| Compound | Space group | System | Theory | Remark | Result |
|---|---|---|---|---|---|
| Tl3Ta15Se19 | P21/m | (001) surface | ML-RPBE | - | RPBE-calculated hydrogen adsorption energy ΔE_H* -0.02 eV |
| NdSe(100) deposited on Hf(0001) | - | - | ML-r2SCAN+rVV10 | this method failed a lab check | W_sep 1.89 J m-2 |
| Sc4VN2 | P-3m1 | - | ML-r²SCAN | - | ΔHf -1.13 eV/atom |
| Zr in hcp Co at 600 K | - | - | ML-r²SCAN | - | free energy of grain boundary segregation -0.90 eV |